A fitted model's guesses for known or invented materials.

With ML-PBEsol, we obtain for the (011) face of AcP3N6 in Ibam, orthorhombic an ionisation energy of 5.55 eV.

With ML-r2SCAN, we obtain for AgMgGe2O6 in C2/c, monoclinic a formation energy from the elements of -1.68 eV per atom.

Calculations on MgCd3O4 in P-43m, cubic with ML-r2SCAN yield an estimated energy gap of 0.80 eV.

With ML-r²SCAN+rVV10, we obtain for a-Ag6Ge16S30Si48 (remark: a learned potential made the glass) a ΔE_form of -0.09 eV per atom.